{"compound": "Si/SiGe (Ge content 62.5%) heterostructure (substrate: GaAs0.875P0.125(001))", "method": "ML-HSE06 + spin-orbit coupling", "remark": "this method failed a lab check", "conduction band offset (Si0.375Ge0.625 relative to Si) [eV]": 0.6}
{"compound": "InGaN (In content 18.75%)/AlGaN (Al content 62.5%) heterostructure (substrate: In0.3125Al0.6875N(0001))", "method": "ML-HSE06 + spin-orbit coupling", "remark": "this method failed a lab check", "conduction band offset (Al0.625Ga0.375N relative to In0.1875Ga0.8125N) [eV]": 1.1}
{"compound": "AlGaSb (Al content 43.75%)/GaAsSb (Sb content 87.5%) heterostructure (substrate: InAs(001))", "method": "ML-HSE06 + spin-orbit coupling", "remark": "this method failed a lab check", "conduction band offset (GaAs0.125Sb0.875 relative to Al0.4375Ga0.5625Sb) [eV]": -0.5}
{"compound": "AlGaN (Al content 62.5%)/InAlN (In content 12.5%) heterostructure (substrate: ZnO(0001))", "method": "ML-HSE06 + spin-orbit coupling", "remark": "this method failed a lab check", "conduction band offset (In0.125Al0.875N relative to Al0.625Ga0.375N) [eV]": 0.0}
{"compound": "ZnCdS (Zn content 62.5%)/GaAs heterostructure (substrate: Al0.25Ga0.75P(110))", "method": "ML-HSE06 + spin-orbit coupling", "remark": "this method failed a lab check", "conduction band offset (GaAs relative to Zn0.625Cd0.375S) [eV]": 0.2}
{"compound": "In0.0625Al0.9375As0.4375P0.5625/Al0.5Ga0.5As on In0.625Al0.375P(001)", "method": "ML-HSE06 + spin-orbit coupling", "remark": "this method failed a lab check", "conduction band offset (Al0.5Ga0.5As relative to In0.0625Al0.9375As0.4375P0.5625) [eV]": 0.4}
{"compound": "AlSb/MgSeTe (Te content 12.5%) heterostructure (substrate: GaSb(110))", "method": "ML-HSE06 + spin-orbit coupling", "remark": "this method failed a lab check", "conduction band offset (MgSe0.875Te0.125 relative to AlSb) [eV]": -0.4}
{"compound": "MgSSe (Se content 50%)/Si0.71875Ge0.21875Sn0.0625 heterostructure (substrate: In0.6875Al0.3125P(001))", "method": "ML-HSE06 + spin-orbit coupling", "remark": "this method failed a lab check", "conduction band offset (Si0.71875Ge0.21875Sn0.0625 relative to MgS0.5Se0.5) [eV]": -0.7}
{"compound": "InAlSb (In content 25%)/AlGaSb (Al content 37.5%) heterostructure (substrate: GaSb(001))", "method": "ML-HSE06 + spin-orbit coupling", "remark": "this method failed a lab check", "conduction band offset (Al0.375Ga0.625Sb relative to In0.25Al0.75Sb) [eV]": -0.1}
{"compound": "AlPSb (Sb content 93.75%)/AlGaSb (Al content 37.5%) heterostructure (substrate: ZnTe(001))", "method": "ML-HSE06 + spin-orbit coupling", "remark": "this method failed a lab check", "conduction band offset (Al0.375Ga0.625Sb relative to AlP0.0625Sb0.9375) [eV]": 0.0}
{"compound": "AlGaSb (Al content 87.5%)/AlGaSb (Al content 75%) heterostructure (substrate: InAs(110))", "method": "ML-HSE06 + spin-orbit coupling", "remark": "this method failed a lab check", "conduction band offset (Al0.75Ga0.25Sb relative to Al0.875Ga0.125Sb) [eV]": 0.0}
{"compound": "In0.5Ga0.5As0.9375Sb0.0625/InAlAs (In content 50%) heterostructure (substrate: InP(001))", "method": "ML-HSE06 + spin-orbit coupling", "remark": "this method failed a lab check", "conduction band offset (In0.5Al0.5As relative to In0.5Ga0.5As0.9375Sb0.0625) [eV]": 0.5}
{"compound": "In0.25Al0.5625Ga0.1875As0.3125Sb0.6875/CdTe heterostructure (substrate: GaAs0.9375Sb0.0625(001))", "method": "ML-HSE06 + spin-orbit coupling", "remark": "this method failed a lab check", "conduction band offset (CdTe relative to In0.25Al0.5625Ga0.1875As0.3125Sb0.6875) [eV]": -0.4}
{"compound": "Ge/Si0.28125Ge0.65625Sn0.0625 heterostructure (substrate: GaAs(001))", "method": "ML-HSE06 + spin-orbit coupling", "remark": "this method failed a lab check", "conduction band offset (Si0.28125Ge0.65625Sn0.0625 relative to Ge) [eV]": 0.0}
{"compound": "InGaP (In content 43.75%)/AlGaAs (Al content 68.75%) heterostructure (substrate: GaAs(110))", "method": "ML-HSE06 + spin-orbit coupling", "remark": "this method failed a lab check", "conduction band offset (Al0.6875Ga0.3125As relative to In0.4375Ga0.5625P) [eV]": 0.1}
{"compound": "Zn0.875Mg0.125S0.6875Se0.25Te0.0625/In0.3125Al0.5625Ga0.125As heterostructure (substrate: Ge(110))", "method": "ML-HSE06 + spin-orbit coupling", "remark": "this method failed a lab check", "conduction band offset (In0.3125Al0.5625Ga0.125As relative to Zn0.875Mg0.125S0.6875Se0.25Te0.0625) [eV]": 0.1}
{"compound": "InGaAs (In content 37.5%)/In0.5Al0.1875Ga0.3125P heterostructure (substrate: InP(001))", "method": "ML-HSE06 + spin-orbit coupling", "remark": "this method failed a lab check", "conduction band offset (In0.5Al0.1875Ga0.3125P relative to In0.375Ga0.625As) [eV]": 0.6}
{"compound": "AlGaAs (Al content 43.75%)/AlGaAs (Al content 37.5%) heterostructure (substrate: GaAs(001))", "method": "ML-HSE06 + spin-orbit coupling", "remark": "this method failed a lab check", "conduction band offset (Al0.375Ga0.625As relative to Al0.4375Ga0.5625As) [eV]": -0.1}
{"compound": "In0.6875Al0.3125As0.875P0.125/CdS0.25Se0.625Te0.125 heterostructure (substrate: GaAs(001))", "method": "ML-HSE06 + spin-orbit coupling", "remark": "this method failed a lab check", "conduction band offset (CdS0.25Se0.625Te0.125 relative to In0.6875Al0.3125As0.875P0.125) [eV]": -0.5}
{"compound": "Al0.4375Ga0.5625Sb/In0.6875Ga0.3125As0.75Sb0.25 on GaAs0.25Sb0.75(001)", "method": "ML-HSE06 + spin-orbit coupling", "remark": "this method failed a lab check", "conduction band offset (In0.6875Ga0.3125As0.75Sb0.25 relative to Al0.4375Ga0.5625Sb) [eV]": -1.1}
{"compound": "InAlP (In content 81.25%)/In0.8125Al0.1875As0.125P0.875 heterostructure (substrate: Zn0.3125Cd0.6875Se(001))", "method": "ML-HSE06 + spin-orbit coupling", "remark": "this method failed a lab check", "conduction band offset (In0.8125Al0.1875As0.125P0.875 relative to In0.8125Al0.1875P) [eV]": -0.1}
{"compound": "Hg0.5625Cd0.4375S0.25Se0.75/AlAs heterostructure (substrate: AlAs(001))", "method": "ML-HSE06 + spin-orbit coupling", "remark": "this method failed a lab check", "conduction band offset (AlAs relative to Hg0.5625Cd0.4375S0.25Se0.75) [eV]": 1.4}
{"compound": "InGaSb (In content 25%)/In0.4375Al0.375Ga0.1875Sb heterostructure (substrate: GaSb(110))", "method": "ML-HSE06 + spin-orbit coupling", "remark": "this method failed a lab check", "conduction band offset (In0.4375Al0.375Ga0.1875Sb relative to In0.25Ga0.75Sb) [eV]": 0.3}
{"compound": "InAs0.3125P0.6875/AlAs0.875Sb0.125 on InP(001)", "method": "ML-HSE06 + spin-orbit coupling", "remark": "this method failed a lab check", "conduction band offset (AlAs0.875Sb0.125 relative to InAs0.3125P0.6875) [eV]": 0.5}